Estimates, from a fitted model

For each compound: ML-estimated Debye temperature [K]; ML-estimated heat of formation [eV atom⁻¹]; ML-estimated modulus of compression [GPa]; ML-estimated average atomic volume [Å³]
LaCdPb is 198, -0.55, 54, 28.8
Zn2Cs3SbS6 is 176, -1.1, 21.8, 30.3
Sn6Ta6Y is 315, -0.27, 132, 20.9
TlBi1.94P0.06 is 97.2, -0.03, 38.3, 31.2
Re7Eu3 [I-43m, #217] is 199, -0.03, 154, 19.43
Ca2AlNb [Fm-3m, #225] is 279, -0.10, 47.4, 26.2
Re2.4472Co0.2128Rh5Si2 is 331, -0.48, 280, 13.49
Al6BW6 is 401, -0.19, 217, 14.36
NiCoCaAs2 is 284, -0.65, 71, 16.57
W2TiO8 is 336, -2.5, 79, 16.56
LaMnSi2Al4 is 452, -0.44, 98, 17.78
ZrAs1.8S0.2 is 372, -1.0, 123, 18.93
TiHfTa is 174, -0.04, 117, 19.43
Hg2Au4Sr is 146, -0.37, 84, 20.9
CeCdRh [Pnma] is 184, -0.62, 83, 21.9
Nb6.1Co6.9 is 395, -0.19, 226, 13.91
Lu2Ir2S7 is 265, -1.3, 105, 18.57
Cu8GeTe6 [Pna2_1, #33] is 217, -0.14, 58, 21.9
Bi2Ni2Ca is 177, -0.34, 70, 21.5
Ca3Be3B6As2O18 is 576, -2.7, 101, 10.42
Zr2Rh7 is 409, -0.66, 221, 14.97
Na4Ge5O12 is 455, -2.1, 76, 12.42
Tb0.5Mn2.66B2Rh4.5 is 377, -0.50, 207, 12.83
MoTe1.7Se0.3 is 211, -0.38, 41.8, 24.4
Cr2SrP2 is 345, -0.75, 71, 18.16
Sn2NaP2 is 253, -0.31, 41.6, 23.9
Si7Rh3 [Cmcm, #63] is 517, -0.48, 178, 14.37
SrAl0.33Ga0.67Ge is 275, -0.55, 50, 24.9
Ag10Ni27Mn is 339, 0.06, 152, 12.65
NiTiAs is 385, -0.79, 151, 13.70
LaAl13 is 439, -0.16, 77, 18.50
Pd0.8Rh0.2 is 302, 0.03, 195, 14.56